Rough figures, taken from calculations and perturbed at random

1. theta-alumina, Ga<sub>Al</sub>–N<sub>O</sub>: approximate hybrid DFT (HSE06) transition level above valence band (+3/+1) 0.14 eV
2. silicon, In<sub>Si</sub>–Sn<sub>Si</sub>: approximate hybrid DFT (HSE06) (remark: at or just beyond a band edge in HSE06) transition level above valence band (+1/0) -0.03 eV
3. monoclinic hafnium oxide, Al<sub>Hf</sub>–F<sub>i</sub>: approximate hybrid DFT (HSE06) (remark: Al_Hf–F_i(0) can rearrange into a lower defect; Al_Hf–F_i can rearrange into a lower defect) transition level above valence band (0/-2) 1.86 eV
4. aluminum nitride, V<sub>N</sub>–H<sub>i</sub>: approximate hybrid DFT (HSE06) (remark: the atom fills the vacancy) transition level above valence band (+2/0) 3.05 eV